Calculated results with some random noise added

## alpha-quartz SiO2 (No. 154), nearest-neighbor Zr_Si–C_O pair
approximate hybrid DFT (HSE06) results
remark: C_O–Zr_Si(+2) may not be converged
binding energy (positive if they attract) (C_O(+2) + Zr_Si(0) → C_O–Zr_Si(+2)): 1.27 eV

## beta-Ga2O3 (C2/m), C on O's site
approximate hybrid DFT (HSE06) results
remark: C_O(+5) may not be converged
transition level above valence band (+5/+4): 0.54 eV

## zircon-type HfSiO4, nearest-neighbor V_Hf–P_Si pair
approximate hybrid DFT (HSE06) results
remark: P_Si–v_Hf can rearrange into a lower defect; v_Hf(-4) may not be converged
binding energy (positive if they attract) (P_Si(+1) + v_Hf(-4) → P_Si–v_Hf(-3)): 1.9 eV

## monoclinic HfO2, nearest-neighbor Mg_Hf–C_O pair
approximate hybrid DFT (HSE06) results
transition level above valence band (+2/+1): 3.27 eV

## GaP, nearest-neighbor S_P–S_P pair
approximate hybrid DFT (HSE06) results
remark: the host may rearrange around S_P–S_P(0)
binding energy (positive if they attract) (S_P(+1) + S_P(+1) + 2 e⁻ → S_P–S_P(0)): 0.92 eV

## c-BN, nearest-neighbor C_N–Be_B pair
approximate hybrid DFT (HSE06) results
transition level above valence band (-1/-2): 3.2 eV

## 4H-SiC, complex formed by a vanadium dopant on a Si site and a B dopant on a Si site
approximate hybrid DFT (HSE06) results
transition level above valence band (0/-1): 1.05 eV

## wurtzite GaN (P63mc), As on N's site next to As on N's site
approximate hybrid DFT (HSE06) results
transition level above valence band (+2/+1): 1.19 eV

## diamond cubic Si (Fd-3m), C on Si's site next to interstitial H
approximate hybrid DFT (HSE06) results
binding energy (positive if they attract) (C_Si(0) + H_i(-1) → C_Si–H_i(-1)): 0.46 eV

## alpha-Al2O3, nearest-neighbor N_O–Hf_Al pair
approximate hybrid DFT (HSE06) results
remark: Hf_Al–N_O(+4) may not be converged
transition level above valence band (+4/+2): 0.93 eV